Estimated by a model fitted to DFT

Calculations on Cu3Au(111) on top of Ga4GeO8(20-1) with surrogate r2SCAN+rVV10 (remark: this method failed a lab check: work of separation) yield an ideal work of separation of 0.7 J/m^2.
Calculations on Fm-3m Cu(100) on P4/mmm FeNi(001) with surrogate r2SCAN+rVV10 yield an ideal work of separation of 4 J/m^2.
Calculations on V(110) in contact with CaMoO4(001) (scheelite structure) with surrogate r2SCAN+rVV10 (remark: this method failed a lab check: a work of adhesion's change between two substrates) yield an ideal work of separation of 2.6 J/m^2.
With surrogate r2SCAN+rVV10, we obtain for TaS2(0001) on top of MgCN2(11-20) (remark: this method failed a lab check: work of separation) an ideal work of separation of 0.4 J/m^2.